Predictions of a model fitted to DFT for materials that may not exist (not first-principles results).

We ran ML-r2SCAN+rVV10 on C34H26O4 (P-1, No. 2) and found that its electron effective mass m* is 5 m0.
We ran ML-DFT (r2SCAN) on Cu24Al7Sr (Imm2) and found that its shear modulus G is 49 GPa.